A fitted model's guesses for known or invented materials (not calculations).

[ML-r2SCAN] a-(CaO)0.74(TiO2)0.26 (remark: a learned potential made the glass): static relative permittivity = 15.2
[ML-r²SCAN+rVV10] amorphous Hf69Y18Zr13 oxide (remark: a learned potential made the glass): formation energy E_f = -3.76 eV/atom
[ML-r2SCAN] Te3Tl2 (C2/m): electronic contribution to the dielectric constant = 17.6
[ML-r2SCAN] CsHf4O7N (C2/c): shear modulus of elasticity = 30.1 GPa
[ML-r2SCAN] CuZn2AlSe4 (I-42m), (101) surface, from the bulk band edges: ionization potential (IP) = 5.41 eV
[ML-r²SCAN+rVV10] cubic LaAlO3(100)/tetragonal LaCuOS(101) junction (remark: this method failed a lab check): interface separation energy = 1.75 J/m^2
[ML-r2SCAN] Ca2CuF8 (Immm) (remark: without LO-TO splitting): highest optical phonon frequency at Γ = 637 cm⁻¹
[ML-r2SCAN] GeIr2La4Pd6Si7 (110) (P4mm): γ_surf = 1.37 J/m^2